Machine-learning estimates, not calculations

ML-HSE06 gives an Y atom occupying a C site beside Cl at a C site in 4H-SiC a neutral binding energy of 1.79 eV.
ML-estimated HSE06 predicts that Sn at a Si site beside Ba substituting for Si in α-quartz SiO2 has a binding energy for Ba_Si(-2) + Sn_Si(0) → Ba_Si–Sn_Si(-2) of 0.13 eV.
ML-predicted HSE06 predicts that platinum replacing a silicon atom beside oxygen substituting for silicon in silicon has a binding energy for O_Si(0) + Pt_Si(0) → O_Si–Pt_Si(0) of 1.95 eV.
estimated HSE06 predicts that the gallium vacancy paired with a nitrogen interstitial in wurtzite GaN has a complex binding energy with E_F at mid-gap of 4.23 eV.